Machine-learning estimates, not calculations

- monoclinic niobium diarsenide (20-1) grown on tetragonal copper dialuminide (110): ML-r2SCAN+rVV10 work per unit area to separate the interface into two free surfaces 2.04 J m-2
- I4/mmm La2O2Te(102) on P4/nmm LaCuOS(001): ML-r2SCAN+rVV10 work per unit area to separate the interface into two free surfaces 1.19 J m-2
- cubic sodium bromide (100) grown on orthorhombic Na2PtO2(010): ML-r2SCAN+rVV10 work per unit area to separate the interface into two free surfaces 0.56 J m-2
- Td-WTe2(001) grown on hexagonal hafnium(10-11): ML-r2SCAN+rVV10 work per unit area to separate the interface into two free surfaces 1.67 J m-2
- R-3m LiPb(11-20) on P-3m1 SiTe2(0001): ML-r2SCAN+rVV10 work per unit area to separate the interface into two free surfaces 0.76 J m-2
- cubic lithium iodide (110) grown on orthorhombic CsCuO(100): ML-r2SCAN+rVV10 work per unit area to separate the interface into two free surfaces 0.51 J m-2
- orthorhombic BaAg2(011) grown on rhombohedral zinc metatitanate (10-14): ML-r2SCAN+rVV10 (remark: this method failed a lab check: work of separation) work per unit area to separate the interface into two free surfaces 0.95 J m-2
- orthorhombic Pd3S(001) grown on cubic LaRh2(110): ML-r2SCAN+rVV10 work per unit area to separate the interface into two free surfaces 3.72 J m-2